Rough figures, taken from calculations and perturbed at random

Within approximate r2SCAN, N_i, q = +1 in silicon (remark: The lowest form's or the saddle's largest moves, in the smaller cell and then in HSE06, add up to over 0.8 Å, so HSE06's value is less sure) is found to have a migration energy (along [0 1 1]) of 1.2 eV.